Machine-learning estimates, not calculations

Within ML-predicted r2SCAN+rVV10, ErSb(100) [Fm-3m] grown on ZrCoBi(110) [F-43m] (remark: this method failed a lab check: work of separation) is found to have a work of separation of 1.7 J/m².

Within ML-predicted r2SCAN+rVV10, Pm-3n Nb3Te(100) on Im-3m K(111) is found to have a work of separation of 0.8 J/m².

Pnma Sr2Ge(100) on R-3c AlF3(01-12) was studied in ML-predicted r2SCAN+rVV10, where its work of separation equals 0.7 J/m².

Within ML-predicted r2SCAN+rVV10, YB12(110) [Fm-3m] grown on Tm2O3(110) [Ia-3] (remark: this method failed a lab check: work of separation) is found to have a work of separation of 2.7 J/m².

ScNi2(111) [Fd-3m] grown on TiSi2(010) [Fddd] was studied in ML-predicted r2SCAN+rVV10, where its work of separation equals 4.6 J/m².

FeSn(10-10) [P6/mmm] grown on TiN(100) [Fm-3m] was studied in ML-predicted r2SCAN+rVV10, where its work of separation equals 1.2 J/m².

Co(100) [Fm-3m] grown on BAs(100) [F-43m] was studied in ML-predicted r2SCAN+rVV10 (remark: this method failed a lab check: work of separation), where its work of separation equals 3.7 J/m².

Cr3Si(111) [Pm-3n] grown on Ir(100) [Fm-3m] was studied in ML-predicted r2SCAN+rVV10, where its work of separation equals 5.9 J/m².

PtGe2(101) [Pnnm] grown on KCl(100) [Fm-3m] was studied in ML-predicted r2SCAN+rVV10 (remark: this method failed a lab check: work of separation), where its work of separation equals 0.5 J/m².

Within ML-predicted r2SCAN+rVV10, Ir(110) [Fm-3m] grown on RbTmO2(0001) [R-3m] (remark: this method failed a lab check: work of separation) is found to have a work of separation of 0.5 J/m².

Within ML-predicted r2SCAN+rVV10, Cmcm ScGe(111) on P6/mmm ScB2(10-11) is found to have a work of separation of 2.7 J/m².

Bi2Sn2O7(110) [Fd-3m] grown on KHgF3(110) [Pm-3m] was studied in ML-predicted r2SCAN+rVV10, where its work of separation equals 1.1 J/m².